Calculated results with some random noise added

approximate HSE06 run on monoclinic HfO2, Ti_Hf-Y_Hf pair finished: fixed-charge binding energy (q = -2) = -0.12 eV
approximate HSE06 run on β-Ga2O3, In_Ga-Sn_Ga pair finished: binding energy, neutral complex from neutral partners = -0.74 eV
approximate HSE06 run on α-Al2O3, C_O-Ga_Al complex finished: binding energy for C_O(+3) + Ga_Al(0) → C_O–Ga_Al(+3) = 0.21 eV